Estimates from a network trained on simulations

With ML-HSE06 hybrid DFT, we obtain for the (010) surface of C8H8CoN4Te2S2 [P21/c] (from the bulk band edges) a valence band maximum below the vacuum level of 5.72 eV.